| Compound | Symmetry | Method | Result |
|---|---|---|---|
| magnesium scandium molybdenum oxide (Mg2ScMoO6) | P1 | ML-r2SCAN+U and HSE06 | static relative permittivity 19.8 |
| Y-Co-Sn compound YCo2Sn2 | P2_1/m | ML-PBEsol + spin-orbit coupling | resistivity ρ at 300 K 75 μΩ·cm |